Estimates for ideal, clean interfaces

With ML-estimated r2SCAN+rVV10, we obtain for a Nb(100)/Pd(111) stack an interface separation energy of 4.79 J m-2.
Calculations on an Ag(111)/Rb2TeCl6(110) stack with ML-estimated r2SCAN+rVV10 (remark: this method failed a lab check: work of separation) yield an interface separation energy of 0.32 J m-2.
With ML-estimated r2SCAN+rVV10, we obtain for Fm-3m Au(111) on Pbcn FeAl3Si2(001) an interface separation energy of 3.19 J m-2.
Calculations on Cmcm ZrGe2(021) on P63/mmc TlInS2(10-12) with ML-estimated r2SCAN+rVV10 (remark: this method failed a lab check: work of separation) yield an interface separation energy of 0.92 J m-2.